# Approximate values from a learned model for known or invented materials (not calculations)

crystal; space group; case; functional; formation energy of a close antisite pair [eV]
Ra7Si2NbN9; P21/m; Si–Nb exchange defect, charge: 0; ML-r²SCAN; 1.17
Zn2SnGeP4; I-4; Ge–Sn exchange defect, charge: 0; ML-r²SCAN; 0.03
B2AsP; I-42d; As–B exchange defect, charge: 0; ML-r²SCAN; 3.49
Sr6Sc5N; R-3c; Sr–Sc exchange defect, charge: 0; ML-r²SCAN; 0.69
YbScO3; P63cm; Sc–Yb exchange defect, charge: 0; ML-r²SCAN; 1.20
Sr2MgBN3; P4/mmm; Mg–Sr exchange defect, charge: 0; ML-r²SCAN; 2.42
Ta3Zn3C5; P21/m; Zn–Ta exchange defect, charge: 0; ML-r²SCAN; 3.03
Ta12Ti6Co3S28; R-3m; Co–S exchange defect, charge: 0; ML-r2SCAN+rVV10; 4.10
SrAgZr2F11; I41/a; Ag–Sr exchange defect, charge: 0; ML-r²SCAN; 0.79
Be2GeO4; Pca21; Ge and Be on each other's sites, charge: 0; ML-r²SCAN; 2.45
NiIn; P6/mmm; In–Ni exchange defect, charge: 0; ML-r²SCAN; 2.27
Gd4In6SO18; R-3; In–S exchange defect, charge: 0; ML-r²SCAN; 1.82
Mg4In12As12Se3S; P-31c; In–Mg exchange defect, charge: 0; ML-r2SCAN+rVV10; 0.22
Sc3SbO7; P-1; Sc–Sb exchange defect, charge: 0; ML-r²SCAN; 1.15
VNb4S8; P63/mmc; V and Nb on each other's sites, charge: 0; ML-r²SCAN; 0.99
Ce2TeO2; R3m; Ce–Te exchange defect, charge: 0; ML-r2SCAN+rVV10; 7.63
NiSn; P63/mmc; Ni–Sn exchange defect, charge: 0; ML-r²SCAN; 3.17
BaCaRh2; P-1; Ba–Rh exchange defect, charge: 0; ML-r²SCAN; 3.17
Sr2TaN3; C2/c; Sr–Ta exchange defect, charge: 0; ML-r²SCAN; 4.02
Sr2PrTa4Ag2; I4mm; Ag and Ta on each other's sites, charge: 0; ML-r²SCAN; 0.69
YLaO3; P63cm; La and Y on each other's sites, charge: 0; ML-r²SCAN; 0.10
BaSi2B2O8; Pnma; B–Si exchange defect, charge: 0; ML-r²SCAN; 1.35
Bi2O3; Pnma; Bi–O exchange defect, charge: 0; ML-r2SCAN+rVV10; 5.65
ThMg8As7Se24; I-4m2; As–Se exchange defect, charge: 0; ML-r2SCAN+rVV10; 1.63
BiTe; P-3m1; Bi–Te exchange defect, charge: 0; ML-r2SCAN+rVV10; 0.11
Sr2Hf3Nb4Ni6O24; Pbam; Ni–Hf exchange defect, charge: 0; ML-r²SCAN; 1.19
Ni3ZnSi5; C2/c; Ni–Zn exchange defect, charge: 0; ML-r²SCAN; 0.46
HfTiAl6; Fmmm; Al and Hf on each other's sites, charge: 0; ML-r²SCAN; 1.84
Zr2SiO6; P-1; Si and Zr on each other's sites, charge: 0; ML-r²SCAN; 3.72
BaZnF4; I41/a; Ba–Zn exchange defect, charge: 0; ML-r²SCAN; 1.96
Ag2Au4Sn3; C2/m; Sn–Ag exchange defect, charge: 0; ML-r²SCAN; 0.35
Ta3Rh; Pm-3n; Ta and Rh on each other's sites, charge: 0; ML-r²SCAN; 1.12